Surrogate-model predictions

We ran estimated r2SCAN+rVV10 on cadmium(10-10) on top of lead(100) and found that its W_sep is 0.87 J m-2. We ran estimated r2SCAN+rVV10 on F-43m AlP(111)A on I41/amd BaCu2O2(001) and found that its W_sep is 1.73 J m-2. When osmium(10-11) on top of strontium carbonate (100) is calculated with estimated r2SCAN+rVV10 (remark: this method failed a lab check: work of separation), the W_sep is 1.09 J m-2. When LaGa2(10-11) on top of SrP(10-10) is calculated with estimated r2SCAN+rVV10 (remark: this method failed a lab check: work of separation), the W_sep is 1.43 J m-2. When potassium lanthanum sulfide (10-11) on top of RbLuO2(10-14) is calculated with estimated r2SCAN+rVV10, the W_sep is 0.43 J m-2. We ran estimated r2SCAN+rVV10 on R-3m AgScO2(01-12) on F-43m SiC(100) and found that its W_sep is 2.65 J m-2. When P-4m2 AlInAs2(112) [zincblende (110)] on F-43m AlAs(100) is calculated with estimated r2SCAN+rVV10, the W_sep is 1.18 J m-2. We ran estimated r2SCAN+rVV10 on P63/mmc Zn(10-10) on Fm-3m NbC(100) and found that its W_sep is 1.48 J m-2. When lanthanum fluoride selenide (0001) on top of germanium(111) is calculated with estimated r2SCAN+rVV10, the W_sep is 0.91 J m-2. When NbAu2(11-20) on top of HfW2(100) is calculated with estimated r2SCAN+rVV10, the W_sep is 4.91 J m-2. When chromium dioxide (100) on top of holmium monosulfide (100) is calculated with estimated r2SCAN+rVV10, the W_sep is 2.72 J m-2. When erbium(0001) on top of platinum manganese (101) is calculated with estimated r2SCAN+rVV10, the W_sep is 3.32 J m-2. When P63/mmc Ti3SiC2(0001) on Fm-3m Pd(111) is calculated with estimated r2SCAN+rVV10, the W_sep is 5.64 J m-2. When P-3m1 Ta2C(10-10) on I4/mmm In(001) is calculated with estimated r2SCAN+rVV10, the W_sep is 3.03 J m-2. We ran estimated r2SCAN+rVV10 on palladium monotelluride (10-10) on top of SrGd2O4(001) (remark: this method failed a lab check: work of separation) and found that its W_sep is 0.6 J m-2. When Nb3Al2C(100) on top of TiW(100) [bcc (100)] is calculated with estimated r2SCAN+rVV10, the W_sep is 5.19 J m-2.